## Ag3MoTe4 in P-43m, no. 215
ML-PBEsol with spin–orbit coupling results
resistivity ρ at 300 K: 113 μΩ·cm

## Mg5Pd4 in I4/mmm, no. 139
ML-DFT-PBEsol results
resistivity ρ at 300 K: 5.4 μΩ·cm

## Ca2Pd2Mg in Immm, no. 71
ML-DFT-r2SCAN results
resistivity ρ at 300 K: 7.4 μΩ·cm

## BaNi2As4 in Immm, no. 71
ML-DFT-r2SCAN results
resistivity ρ at 300 K: 31.3 μΩ·cm

## HfIr2 in P6_222, no. 180
ML-PBEsol with spin–orbit coupling results
resistivity ρ at 300 K: 52 μΩ·cm

## Co2AlSi in Fm-3m, no. 225
ML-DFT-r2SCAN results
resistivity ρ at 300 K: 6.8 μΩ·cm

## Ca3Zn4Cd4In4Ag6 in P2/m
ML-DFT-r2SCAN results
resistivity ρ at 300 K: 18.4 μΩ·cm

## TiW in Pm-3m, no. 221
ML-PBEsol with spin–orbit coupling results
resistivity ρ at 300 K: 21.9 μΩ·cm

## BaPtP in P213
ML-PBEsol with spin–orbit coupling results
resistivity ρ at 300 K: 153 μΩ·cm

## YZrN2 in P4/mmm, no. 123
ML-DFT-r2SCAN results
resistivity ρ at 300 K: 14.9 μΩ·cm

## Hf4Cd2N in Fd-3m, no. 227
ML-PBEsol with spin–orbit coupling results
resistivity ρ at 300 K: 134 μΩ·cm

## Hf3TaAl4Ga4 in P-3m1, no. 164
ML-DFT-r2SCAN results
resistivity ρ at 300 K: 28.6 μΩ·cm